1. Ba2GaFe3F16 (R-3m): ML-r2SCAN+U+rVV10 effective hole mass 9.8 m0
2. monoclinic IrMo₂LiO₆ (P2₁/c): ML-r2SCAN effective hole mass 2.87 m0
3. monoclinic ordered K₀.₆Cs₀.₄I (C2/m): ML-r2SCAN+rVV10 effective hole mass 2.96 m0
4. monoclinic AlMnCl₆ (C2): ML-r2SCAN+U+rVV10 effective hole mass 3.15 m0